Estimated by a model fitted to DFT

ML-predicted r2SCAN+rVV10 gives cubic GaN(110) on top of orthorhombic MgB4(101) a work of separation of 2.59 J/m².
ML-predicted r2SCAN+rVV10 gives cubic LaTe(100) on top of orthorhombic GeS(100) (remark: this method failed a lab check: work of separation) a work of separation of 0.9 J/m².
ML-predicted r2SCAN+rVV10 gives MgCu2-type ScNi2(110) on top of cubic Cs2PtCl6(100) (remark: this method failed a lab check: work of separation) a work of separation of 0.58 J/m².
ML-predicted r2SCAN+rVV10 gives L12 Ni3Si(111) on top of rhombohedral LiCoO2(0001) (remark: this method failed a lab check: work of separation) a work of separation of 0.95 J/m².